Output of a DFT surrogate for real and hypothetical materials.

With ML-HSE06 + spin-orbit coupling, we obtain for the Cd0.4375Mg0.5625S0.9375Se0.0625–In0.625Al0.375As0.75P0.25 heterointerface grown on MgS0.6875Se0.3125(110) a predicted energy gap of Cd0.4375Mg0.5625S0.9375Se0.0625 of 3.19 eV.
With ML-r2SCAN, we obtain for the point defect V_Pt⁰ in tetragonal intermetallic Ti2Pt9Ga (P4/mmm, #123) (Pt-rich) a change in total magnetization of 0.01 μB.